Estimated by a model fitted to DFT

estimated r2SCAN+rVV10 gives FePt(101) on a HoTl(110) substrate a separation work of 3.07 J m-2.
estimated r2SCAN+rVV10 predicts that P63/mmc Co(0001) on I-42d MgGeP2(101) (remark: this method failed a lab check: work of separation) has a separation work of 2.27 J m-2.
estimated r2SCAN+rVV10 gives Pd(110) on a LaLuO3(100) substrate (remark: this method failed a lab check: work of separation) a separation work of 1.62 J m-2.
estimated r2SCAN+rVV10 predicts that VB(001) on an YSi(010) substrate has a separation work of 2.46 J m-2.
estimated r2SCAN+rVV10 predicts that Im-3m K(100) on Pnma SrH2(100) (remark: this method failed a lab check: work of separation) has a separation work of 0.28 J m-2.
estimated r2SCAN+rVV10 predicts that P6/mmm SrAg5(0001) on Cmc21 Sr2Nb2O7(010) (remark: this method failed a lab check: work of separation) has a separation work of 0.83 J m-2.
estimated r2SCAN+rVV10 gives P42/n Hf3Ge(110) on F-43m GaAs(110) (remark: this method failed a lab check: work of separation) a separation work of 2.98 J m-2.
estimated r2SCAN+rVV10 predicts that Y3Ge5(010) on a HfH2(101) substrate has a separation work of 1.81 J m-2.
estimated r2SCAN+rVV10 predicts that β-W(110) on a hexagonal NbN(10-10) substrate has a separation work of 4.07 J m-2.
estimated r2SCAN+rVV10 predicts that Sr2Ru3O10(10-1) on a BaSiO3(001) substrate (remark: this method failed a lab check: work of separation) has a separation work of 0.84 J m-2.
estimated r2SCAN+rVV10 predicts that Pm-3m TmAu(111) on Pm-3m TaIr3(111) has a separation work of 3.59 J m-2.
estimated r2SCAN+rVV10 gives RuAl(110) on a TiO2(100) (P4_2/mnm) substrate (remark: this method failed a lab check: work of separation) a separation work of 1.21 J m-2.
estimated r2SCAN+rVV10 predicts that Pcca BiGaO3(100) on P4/nmm LiOH(001) has a separation work of 0.49 J m-2.
estimated r2SCAN+rVV10 predicts that a film of Ca(111) on HfO2(100) (polar orthorhombic hafnia type) (remark: this method failed a lab check: a work of adhesion's change between two substrates) has an ideal work of separation (W_sep) of 1.67 J m-2.
estimated r2SCAN+rVV10 gives P4/mmm CoPt(101) on P63/mmc Ti2GaN(0001) a separation work of 5.51 J m-2.
estimated r2SCAN+rVV10 predicts that VP(10-10) on a SrSn2As2(0001) substrate has a separation work of 0.67 J m-2.
estimated r2SCAN+rVV10 predicts that Ni3Si(100) on a RbLaO2(10-14) substrate (remark: this method failed a lab check: work of separation) has a separation work of 1.01 J m-2.
estimated r2SCAN+rVV10 predicts that Pm-3m VRh3(110) on I4/mmm Y2BiO2(001) has a separation work of 3.04 J m-2.
estimated r2SCAN+rVV10 predicts that TiSe2(0001) on a Li(110) substrate has a separation work of 1.9 J m-2.
estimated r2SCAN+rVV10 predicts that YZn(110) on a CsCuO(010) substrate (remark: this method failed a lab check: work of separation) has a separation work of 0.91 J m-2.
estimated r2SCAN+rVV10 predicts that P4/nmm CuMnAs(100) on R-3m NaRhO2(10-14) (remark: this method failed a lab check: work of separation) has a separation work of 2.22 J m-2.
estimated r2SCAN+rVV10 predicts that Fm-3m Rh(110) on Pbcm TlF(001) (remark: this method failed a lab check: work of separation) has a separation work of 1.1 J m-2.
estimated r2SCAN+rVV10 predicts that Fm-3m Mg2Si(111) on Fm-3m K2Se(111) has a separation work of 0.43 J m-2.
estimated r2SCAN+rVV10 predicts that RuAl(100) on a rhombohedral LaAlO3(11-20) substrate (remark: this method failed a lab check: work of separation) has a separation work of 2.02 J m-2.